Please note that all values here are machine-learned estimates of the indicated method's results, not actual calculations or measurements. Some random noise has been added.

The binding energy (energy released when two neutral defects form a neutral pair) that surrogate HSE06 assigns to monolayer WS2 with one Ru atom adsorbed on the sheet sitting right next to Si substituting for S is 3.04 eV.
With the surrogate r2SCAN functional, the interfacial segregation energy for one Zn atom in an interstitial position at the La5Si3/Si(001) interface (remark: an idealized interface) works out to about -2.21 eV.
What does surrogate r2SCAN+rVV10 give for the relaxed adhesion energy (work per area to split the interface, minimized over which surface keeps the impurity) of W-ended W2B(001) (CuAl2 structure) covered first with H at a coverage of 2/3 ML and then with Sn(100) (remark: this method has passed no lab check, and failed one on pairs that react)? 2.09 J/m2.
The surrogate r2SCAN result for the dopant segregation energy (positive if the dopant prefers the semiconductor interior to every interface site) of one Au atom in an interstitial position where Ir meets Si(110) (remark: an idealized interface) is about -2.3 eV.
In surrogate r2SCAN, the segregation energy (energy change on moving the dopant from inside the semiconductor to its most stable interface site) associated with the TiRh3/Si(001) heterointerface hosting Cr at an interstitial site (remark: an idealized interface) is about -1.73 eV.
We report the surrogate r2SCAN interface segregation energy for interstitial vanadium at the interface of RhTe2 on Ge(110) (remark: an idealized interface) as -3.0 eV.
Applied to a complex of the Pt-on-Cu substitution and substitutional Sb on the O site at nearest-neighbour separation in cuprite Cu2O (remark: all defects neutral), surrogate HSE06 gives the defect-pair binding energy as 1.7 eV.
With surrogate HSE06, the defect binding energy (pair and separate parts all uncharged, positive means bound) for the N-on-O substitution with Sb occupying one Si site as its nearest neighbour in α-quartz SiO2 is 5.1 eV.
When the nearest-neighbour configuration of the Se-on-S substitution and the vanadium interstitial in ZnS is treated with surrogate HSE06, the defect-pair binding energy (all species neutral, positive for attraction) is 0.8 eV.
Density functional theory with surrogate HSE06 puts the sequential binding energy (energy with which the preformed neutral cluster holds one further neutral interstitial) for the complex formed when an extra Pd atom between lattice sites joins the vacancy-dopant cluster Sn4V in silicon at 1.75 eV.
What does surrogate HSE06 give for the defect binding energy (pair and separate parts all uncharged, positive means bound) of the F-on-O substitution adjacent to Cr substituting for Si in SiO2 (P3221)? 5.3 eV.
For substitutional In on the Ge site placed at the Os-on-Ge(001) interface (remark: an idealized interface), the best-site segregation energy expected from surrogate r2SCAN is about -0.9 eV.
Checked the surrogate r2SCAN+rVV10 relaxed separation energy per unit area for Pd(111) on PdCoO2(01-12) (delafossite structure) with O at 8.7 atoms per nm² trapped beneath the film (remark: this method has passed no lab check, and failed one on pairs that react) and got 1.42 J/m².
